Estimated by a model fitted to DFT

estimated r²SCAN+rVV10 gives bcc Mo(111) covered by orthorhombic MoP<sub>2</sub>(111) a work of separation W<sub>sep</sub> of 4.11 J/m².
estimated r²SCAN+rVV10 predicts that orthorhombic BaGeO<sub>3</sub>(001) covered by orthorhombic Cr<sub>3</sub>C<sub>2</sub>(001) (remark: this method failed a lab check: work of separation) has a work of separation W<sub>sep</sub> of 1.26 J/m².
estimated r²SCAN+rVV10 predicts that Fm-3m NdS(100) on Pa-3 PdAs2(100) has a work of separation W<sub>sep</sub> of 1.61 J/m².
estimated r²SCAN+rVV10 gives orthorhombic Cu<sub>3</sub>Ge(001) covered by rhombohedral Y<sub>2</sub>C(0001) a work of separation W<sub>sep</sub> of 2.76 J/m².
estimated r²SCAN+rVV10 gives orthorhombic K<sub>2</sub>PtS<sub>2</sub>(001) covered by hcp Tl(0001) (remark: this method failed a lab check: work of separation) a work of separation W<sub>sep</sub> of 0.43 J/m².
estimated r²SCAN+rVV10 gives trigonal CaSb<sub>2</sub>O<sub>6</sub>(11-20) covered by rhombohedral PtTe(0001) (remark: this method failed a lab check: work of separation) a work of separation W<sub>sep</sub> of 0.43 J/m².
estimated r²SCAN+rVV10 predicts that rhombohedral KYS<sub>2</sub>(10-11) covered by rhombohedral Y<sub>2</sub>C(0001) (remark: this method failed a lab check: work of separation) has a work of separation W<sub>sep</sub> of 0.94 J/m².
estimated r²SCAN+rVV10 predicts that δ-Ni<sub>2</sub>Si(101) covered by B2 TiRe(111) has a work of separation W<sub>sep</sub> of 5.16 J/m².